Formula; Symmetry; Functional; Remark; Result
a-Ga0.7Ca0.3O1.35 on a SiGe3 substrate; -; ML-r2SCAN with hybrid band edges; "a learned potential made the glass; this method failed a lab check"; electron barrier 0.73 eV
PdSnGe(10-1); C2/m; ML-r²SCAN; -; work function 4.42 eV
Bi2CaO4; P2/c; ML-HSE; -; estimated band gap 3.28 eV
Ba3Y3Ag5P2Se11; P21/c; ML-r2SCAN+rVV10; without LO-TO splitting; highest zone-center phonon 371 cm⁻¹